Surrogate-model predictions

crystal & theory & remark & result \\
\hline
I4/mmm Pa(110) on I4mm Pb2ZrTiO6(100) [perovskite (110)] & estimated r2SCAN+rVV10 & this method failed a lab check: work of separation & separation work 3.73 J m-2 \\
ZrN (100) [Fm$\bar{3}$m] on a Rb$_2$P$_3$ (001) [Fmmm] substrate & estimated r2SCAN+rVV10 & this method failed a lab check: work of separation & separation work 0.3 J m-2 \\
CuGaSe$_2$ (101) [I$\bar{4}$2d] on a BaTiO$_3$ (110) [P4mm] substrate & estimated r2SCAN+rVV10 & - & separation work 0.59 J m-2 \\
NiB (010) [Cmcm] on a HfMo$_2$ (110) [Fd$\bar{3}$m] substrate & estimated r2SCAN+rVV10 & - & separation work 4.29 J m-2 \\
NbN (10$\bar{1}$0) [P$\bar{6}$m2] on a Mo$_2$N (100) [I4$_1$/amd] substrate & estimated r2SCAN+rVV10 & - & separation work 3.92 J m-2 \\
Cs (110) [Im$\bar{3}$m] on a SnO$_2$ (110) [P4$_2$/mnm] substrate & estimated r2SCAN+rVV10 & this method failed a lab check: work of separation & separation work 1.27 J m-2 \\
P42/mnm TiO2(110) on P-4m2 CdZnTe2(100) [zincblende (110)] & estimated r2SCAN+rVV10 & - & separation work 0.57 J m-2 \\
Ni(001) on Ni2Si(100) (Co2Si structure) & estimated r2SCAN+rVV10 & this method has passed no lab check, and failed one on pairs that react & ideal work of separation (W$_{sep}$) 4.35 J m-2 \\
P6/mmm AlB2(0001) on 4H SiC(10-10) & estimated r2SCAN+rVV10 & this method failed a lab check: work of separation & separation work 3.1 J m-2 \\
Ti$_3$SiC$_2$ (0001) [P6$_3$/mmc] on a K$_3$OI (100) [Pm$\bar{3}$m] substrate & estimated r2SCAN+rVV10 & this method failed a lab check: work of separation & separation work 2.38 J m-2 \\
La$_2$O$_3$ (0001) [P$\bar{3}$m1] on a Bi$_2$O$_2$Te (101) [I4/mmm] substrate & estimated r2SCAN+rVV10 & - & separation work 0.46 J m-2 \\
SrS (100) [Fm$\bar{3}$m] on a KLaS$_2$ (0001) [R$\bar{3}$m] substrate & estimated r2SCAN+rVV10 & - & separation work 0.23 J m-2 \\